# A fitted model's guesses for possibly hypothetical materials (not simulated directly)

Formula	Method	Remark	Dens. [g/cm^3]
a-TaAlON (17.8 at.% Ta, 15.8 at.% Al, 63.1 at.% O and 3.3 at.% N)	ML-r2SCAN+rVV10	a learned potential made the glass	6.21
amorphous Al94Ta6 oxide	ML-r2SCAN+rVV10	a learned potential made the glass	3.66
Pb-Sn-Ge metallic glass (8 at.% Sn and 7 at.% Ge, balance Pb)	ML-r2SCAN+rVV10	a learned potential made the glass	7.85
amorphous boron barium oxide (Ba/(B+Ba) = 0.35)	ML-r2SCAN+rVV10	a learned potential made the glass	3.86
amorphous Pt85Ba15 oxide	ML-r2SCAN+rVV10	a learned potential made the glass	7.53
a-Ge-As-S (31 at.% As and 31 at.% S, balance Ge)	ML-r2SCAN+rVV10	a learned potential made the glass	4.15
a-ZTO (Sn:Zn = 88:12)	ML-r2SCAN+rVV10	a learned potential made the glass	6.50
a-Te-Si-O (cation ratio Te:Si = 52:48)	ML-r2SCAN+rVV10	a learned potential made the glass	4.19